Approximate values: calculated results with some random noise added.

Using approximate r2SCAN, we find that the ΔEm for 3D migration for migration of the H interstitial in AlAs (aluminium arsenide) (F-43m, zinc-blende, q = +1) is 0.0 eV.
Here the grain boundary segregation energy for the lowest-energy site for Se in W at 800 K is given by approximate r2SCAN as about -2.6 eV.
We report the approximate HSE06 segregation energy from bulk GaN for Be in place of Ga or In at the interface of In0.25Ga0.75N on GaN(0001) (2.85×10¹⁴ per cm²) as -0.3 eV.
If approximate r2SCAN is used for Mo migration by the vacancy mechanism in Ni (Fm-3m, fcc, on Ni's site, paired with a vacancy of Ni), the resulting vacancy formation energy (VFE) is 1.82 eV.
Within approximate r2SCAN, the relative energy of the most stable configuration found at 3.23 Å separation (q = -2, closest pair set to zero) for S on O's site next to a vacancy of Zn in wurtzite ZnO (P63mc) (remark: S_O–v_Zn can rearrange into a lower defect) comes to 0.54 eV.
The approximate HSE06+SOC result for the ΔΦBn of P_Si at the a-Ti0.62(Si,Ge)0.38/Si0.5Ge0.5 contact (sample 2, plane 4, site 1, neighbours: 2 Ge, 2 Si) is -0.74 eV.
Using approximate HSE06, we find that the association energy for neutral pair from neutral constituents (isolated defects minus complex) for Si on Hf's site next to Sr on Hf's site in HfZrO4 (Pc, an ordered alloy) (remark: the host may rearrange around Si_Hf–Sr_Hf(0)) is 1.61 eV.
Approximate HSE06 puts the transition level ε(3+/2+) measured from the VBM for Ti on Hf's site next to interstitial N in monoclinic HfO2 (P21/c) (remark: Ti_Hf–N_i can rearrange into a lower defect) at about 1.76 eV.
